Neural-network predictions for real and hypothetical materials (not simulated directly)

Hf₂Zr₄SnAu₂CN₂ (P6₃mc)
functional: ML-r2SCAN
ω_p,max: 3.09 eV

BaIn₂Ge₂ (P-3m1)
functional: ML-r2SCAN
ω_p,max: 1.52 eV

MgLaRh2 (P4/mmm)
functional: ML-r2SCAN
ω_p,max: 4.80 eV

Hf₄Al₃ (P6/mmm)
functional: ML-r2SCAN
ω_p,max: 4.70 eV

La₁₅Ta₂Si₆Sb₈ (Cmce)
functional: ML-r2SCAN+rVV10
ω_p,max: 1.54 eV

La₃GaSe₂ (Fddd)
functional: ML-r2SCAN+rVV10
ω_p,max: 1.85 eV

Ba₅Ca₃Si₂Sn₁₀ (Cmmm)
functional: ML-r2SCAN
ω_p,max: 2.99 eV

CaMg5Co2 (Immm)
functional: ML-r2SCAN
ω_p,max: 3.72 eV

Fe₂Si₈Ni₉B₄Ir (C2/m)
functional: ML-r2SCAN
ω_p,max: 3.01 eV

Mn₄Se₅Cu (P4/mmm)
functional: ML-r2SCAN
ω_p,max: 3.28 eV

Y₄PtRu₂ (R-3m)
functional: ML-r2SCAN
ω_p,max: 3.19 eV

ScU6CrGa5Ir5 (P63/mcm)
functional: ML-r2SCAN+rVV10
ω_p,max: 1.60 eV

Sr₂LaGe₃ (Pmm2)
functional: ML-r2SCAN
ω_p,max: 3.77 eV

Mg₂GaGe (P6₃/mmc)
functional: ML-r2SCAN
ω_p,max: 5.63 eV

La₂Y₂Mg₃Be₃ (P6/mmm)
functional: ML-r2SCAN
ω_p,max: 2.93 eV

Na₂PdGe (R3m)
functional: ML-r2SCAN+rVV10
ω_p,max: 5.91 eV

Zr8VGa2Rh (I4/mmm)
functional: ML-r2SCAN
ω_p,max: 2.69 eV

antimony (R3c)
functional: ML-r2SCAN
ω_p,max: 1.77 eV

Co₅Fe₆Al (Immm)
functional: ML-r2SCAN
ω_p,max: 5.82 eV

La₃CoAl₃Sn₂ (P-62m)
functional: ML-r2SCAN
ω_p,max: 2.55 eV

VCrP₄ (Cm)
functional: ML-r2SCAN
ω_p,max: 1.25 eV

Ca₈SbAs₅ (I-4)
functional: ML-r2SCAN+rVV10
ω_p,max: 1.88 eV

Zr₃TiNb₂PdPt₂Au₃ (C2/m)
functional: ML-r2SCAN
ω_p,max: 3.68 eV

Sc₅Ga₂Sn (I4/mcm)
functional: ML-r2SCAN
ω_p,max: 1.86 eV